Estimates for ideal, clean interfaces

At the ML-estimated r²SCAN+rVV10 level, CrB-type NiB(010) on top of α2-Ti3Al(10-10) shows a W_sep of 3.92 J/m². At the ML-estimated r²SCAN+rVV10 level, cubic CeO2(110) on top of cubic CuBr(110) shows a W_sep of 1.04 J/m². At the ML-estimated r²SCAN+rVV10 level, Pmn21 Cu2HgSiS4(010) on P63/mmc SrCuAs(0001) shows a W_sep of 0.96 J/m². According to ML-estimated r²SCAN+rVV10, CrB-type TaB(010) on top of L21 Co2FeAl(110) has a W_sep of 4.87 J/m². According to ML-estimated r²SCAN+rVV10, hexagonal NbAu2(10-10) on top of cubic LaSb(100) has a W_sep of 2.56 J/m². According to ML-estimated r²SCAN+rVV10, PbFCl-type LaSF(001) on top of orthorhombic OsP2(101) has a W_sep of 1.28 J/m². According to ML-estimated r²SCAN+rVV10, cubic CdS(110) on top of tetragonal ZnGa2Te4(100) has a W_sep of 0.23 J/m². According to ML-estimated r²SCAN+rVV10, tetragonal Nb5Se4(100) on top of hexagonal Ti3Se4(10-10) has a W_sep of 1.52 J/m². According to ML-estimated r²SCAN+rVV10, cubic K2Se(111) on top of hexagonal GaN(10-10) has a W_sep of 0.69 J/m². At the ML-estimated r²SCAN+rVV10 level, orthorhombic LaScO3(100) on top of cubic GaP(100) shows a W_sep of 1.03 J/m². According to ML-estimated r²SCAN+rVV10, monoclinic CoGe(110) on top of cubic GeTe(110) (remark: this method failed a lab check: work of separation) has a W_sep of 1.66 J/m². At the ML-estimated r²SCAN+rVV10 level, Fd-3m ZnGa2O4(100) on I-42m Cu2CdSiTe4(001) shows a W_sep of 0.93 J/m². At the ML-estimated r²SCAN+rVV10 level, I4/mmm NbGa3(112) on Fm-3m ZrB12(100) shows a W_sep of 3.26 J/m². At the ML-estimated r²SCAN+rVV10 level, Sc(0001) on ZrSiO4(100) (zircon structure) (remark: this method failed a lab check: a work of adhesion's change between two substrates) shows a W_sep of 2 J/m². At the ML-estimated r²SCAN+rVV10 level, hexagonal LiPd(0001) on top of α-Th(111) shows a W_sep of 3.42 J/m². At the ML-estimated r²SCAN+rVV10 level, hexagonal Cd(10-10) on top of orthorhombic Bi2S3(100) (remark: this method failed a lab check: work of separation) shows a W_sep of 0.55 J/m².